* a-Sn0.56Al0.37In0.07O1.78: ML-DFT-r2SCAN (remark: a learned potential made the glass) static relative permittivity ε_r 12.8
* Ga0.25In0.75As/Zn0.5Cd0.5S0.9375Se0.0625 heterojunction, pseudomorphic on InP(001): ML-HSE06+SOC (remark: this method failed a lab check) VBM of the first layer relative to the second layer 1.22 eV
* Cr15Y3Dy2Ra6Ba4O40 in P-3m1: ML-DFT-HSE06 (remark: 4f levels left out) estimated band gap 3.59 eV
* a-Se0.93Ge0.04S0.03: ML-r2SCAN with HSE06's shift (remark: a learned potential made the glass; this method failed a lab check) estimated Tauc bandgap E_g 1.51 eV